Read every value below as a machine-learned estimate of what the stated method would give, not as a calculation or measurement. Some random noise has been added.

Estimated r2SCAN puts the solute segregation energy (energy with the dopant at its preferred interface site less that with it in the semiconductor) for interstitial Co placed at the Mg-on-Si(001) interface (remark: an idealized interface) at -2.19 eV.
The table lists the estimated r2SCAN energy of segregation (dopant at the optimal interface site minus dopant in the semiconductor) for an interface between Mo<sub>3</sub>Ge and Ge(001) containing the Sn-on-Ge substitution (remark: an idealized interface) as -0.6 eV.
System: Te at a site normally held by Ge at the Hf<sub>5</sub>Ge<sub>3</sub>/Ge(111) interface (remark: an idealized interface); functional: estimated r2SCAN; dopant segregation energy (positive if the dopant prefers the semiconductor interior to every interface site): -2.0 eV.
When the Zr interstitial at the boundary between Ge(111) and a film of Mo<sub>3</sub>Si (A15) (remark: an idealized interface) is treated with estimated r2SCAN, the solute segregation energy (energy with the dopant at its preferred interface site less that with it in the semiconductor) is -3.1 eV.
The predicted interface segregation energy (lowest-energy interface site minus semiconductor bulk site) for Sb on the Si sublattice located at the Si(110)/Pt<sub>7</sub>Cu (relaxed from COD 9017665) boundary (remark: an idealized interface), using estimated r2SCAN, is -0.8 eV.
